Rough figures, taken from calculations and perturbed at random

| crystal | space group | case | method | remark | result |
|---|---|---|---|---|---|
| La2O3 | P-3m1 | In migration by the vacancy mechanism, hexagonal, on La's site, paired with a vacancy of La, charge -3 | approximate r²SCAN | - | (0 0 1) in-plane migration barrier 1.51 eV |
| TiO2 | I41/amd | Fe migration by the interstitial mechanism, anatase, charge +3, unpaired electrons: 5 | approximate HSE | - | barrier to long-range migration in three dimensions 0.49 eV |
| zinc-blende AsB | - | interstitial Hf (Hf(i)) diffusion, q=0 | approximate r²SCAN | - | barrier to long-range migration in three dimensions 2.25 eV |
| wurtzite GaN | - | interstitial O (O(i)) diffusion, q=0 | approximate r²SCAN | - | (0 0 1) in-plane migration barrier 1.88 eV |
| rutile GeO2 | - | interstitial Cr (Cr(i)) diffusion, q=+3, unpaired electrons: 3 | approximate r²SCAN | - | migration energy along [1 0 0] 1.52 eV |
| bixbyite O3Y2 | - | interstitial Ta (Ta(i)) diffusion, q=+2, unpaired electrons: 3 | approximate r²SCAN | If the spin changes on the way, to 1 unpaired electrons, the barrier in r2SCAN could be as low as 2.12 eV; If the spin changes on the way, to 1 unpaired electrons, the barrier in HSE06 could be as low as 2.26 eV | barrier to long-range migration in three dimensions 2.18 eV |
| zinc-blende GaP | - | interstitial Al (Al(i)) diffusion, q=+3 | approximate r²SCAN | - | barrier to long-range migration in three dimensions 0.9 eV |
| wurtzite OZn | - | interstitial B (B(i)) diffusion, q=+3 | approximate HSE | - | (0 0 1) in-plane migration barrier 1.14 eV |
| rock-salt NTi | - | vacancy-mediated Ag diffusion on the Ti sublattice | approximate r²SCAN | - | barrier to long-range migration in three dimensions 2.86 eV |
| corundum Al2O3 | - | interstitial Ni (Ni(i)) diffusion, q=+2, unpaired electrons: 2 | approximate r²SCAN | By the program's test, r2SCAN's top is a crossing of two electronic states, and not a smooth saddle | barrier to long-range migration in three dimensions 3.66 eV |
| 3C-CSi | - | vacancy-mediated O diffusion on the C sublattice, q=+2 | approximate HSE | - | barrier to long-range migration in three dimensions 4.99 eV |
| hexagonal BN | - | interstitial W (W(i)) diffusion, q=+2, unpaired electrons: 2 | approximate r²SCAN | - | (0 0 1) in-plane migration barrier 2.02 eV |
| bulk 2H-MoS2 | - | interstitial Ge (Ge(i)) diffusion, q=+2 | approximate HSE | r2SCAN's barrier changed by -0.16 eV from the smaller supercell to the larger, so it may not be converged in the cell's size | (0 0 1) in-plane migration barrier 0.97 eV |
| zinc-blende CdTe | - | interstitial Zn (Zn(i)) diffusion, q=+2 | approximate r²SCAN | - | barrier to long-range migration in three dimensions 0.72 eV |
| Rh | Fm-3m | Ta migration by the vacancy mechanism, fcc, on Rh's site, paired with a vacancy of Rh | approximate r²SCAN | - | barrier to long-range migration in three dimensions 1.76 eV |
| In2O3 | Ia-3 | Ge migration by the interstitial mechanism, bixbyite, charge +4 | approximate r²SCAN | r2SCAN's barrier changed by -0.67 eV from the smaller supercell to the larger, so it may not be converged in the cell's size | barrier to long-range migration in three dimensions 1.14 eV |